Compound	Symmetry	Method	Hydrostatic bulk modulus [GPa]
CaGa2Ge2	P-3m1	ML-r2SCAN	58
monoclinic Ti9Mg4La3Ge12	C2/m, no. 12	ML-r2SCAN	95
VRhC3	Cmcm	ML-r2SCAN	263
monoclinic Cu3Co9Al3Ta	P2/m, no. 10	ML-r2SCAN	185
tetragonal Fe2VHf	P4/mmm, no. 123	ML-r2SCAN	115
Zr2V2C3	C2/m	ML-r2SCAN	208
tetragonal In2AgPt	I4/mmm, no. 139	ML-r2SCAN	102
orthorhombic Pt7Ge2B2	Cmmm, no. 65	ML-r2SCAN	208
Zr4Ti3Sn3Ge3Te3	C2	ML-r2SCAN	93
ScW2C3	Immm	ML-r2SCAN	302
Sc3Ga2Sn	P4/mmm	ML-r2SCAN	78
triclinic AgYBaSe2S	P-1, no. 2	ML-r2SCAN	49
Sr6Ca2In3Sn16Ir	Pm	ML-r2SCAN	42
tetragonal Cu3Co	P4/mmm, no. 123	ML-r2SCAN	172
cubic GaIrFeHf	F-43m, no. 216	ML-r2SCAN	201
Ba2La3Pt2	C2/m	ML-r2SCAN	24
tetragonal Ru4Mg8Sr	I4/mmm, no. 139	ML-r2SCAN	74
rhombohedral Co2Al4La9Ge6	R3m, no. 160	ML-r2SCAN	64
orthorhombic In4GaCa3	Fdd2, no. 43	ML-r2SCAN	42
monoclinic YAgCa2Se4	P2/m, no. 10	ML-r2SCAN	57
triclinic Ir3MgY5O16	P-1, no. 2	ML-r2SCAN	162
Ca5Al2P6	Pbam	ML-r2SCAN	62
monoclinic SrGeO2	Pm, no. 6	ML-r2SCAN	64
orthorhombic Bi3PdMg4	Pmm2, no. 25	ML-r2SCAN	46